These calculated values have been blurred a little, so none is exact

Compound	Space group	Case	Theory	Remark	Result
monoclinic HfO2	P21/c	silicon on the hafnium site beside a F_O substitution	approximate HSE06	-	(0/-1) level measured from the valence band maximum 4.58 eV
3C-GaP	-	empty Ga lattice site with the N_P substitutional defect as its nearest neighbour	approximate HSE06	N_P–v_Ga can rearrange into a lower defect	transition level above valence band (-1/-2) 0.72 eV
rhombohedral perovskite LaAlO3	-	N on the O site next to a H atom at an interstitial site	approximate HSE06	the host may rearrange around N_O–H_i(+2)	transition level above valence band (+4/+2) 0.84 eV
β-Ga2O3	-	C-on-O substitution immediately neighbouring the C_O substitutional defect	approximate HSE06	-	ε(+2/+1) above the valence band maximum 2.85 eV
monoclinic ZrO2	-	Ca_Zr-Mg_Zr complex	approximate HSE06	the host may rearrange around Ca_Zr–Mg_Zr(-1); the host may rearrange around Ca_Zr–Mg_Zr(-2)	thermodynamic charge transition level (-1/-2) from the valence band 1.58 eV
α-Al2O3	R-3c	nearest-neighbor pair of Zn substituting for Al and substitutional C on the O sublattice	approximate HSE06	C_O–Zn_Al(+5) may not be converged; C_O–Zn_Al(+3) has rearranged away from the named sites; the host may rearrange around C_O–Zn_Al(+5)	+5/+3 ionization level above the VBM 1.13 eV
rutile SnO2	P42/mnm	1NN complex of one Ga atom in place of a host Sn atom with Ta on the Sn sublattice	approximate HSE06	-	+1/0 level relative to the VBM 0.28 eV
C-type Y2O3	-	N on O's site next to Si on Y's site	approximate HSE06	-	ε(+4/+3) above the valence band maximum 1.63 eV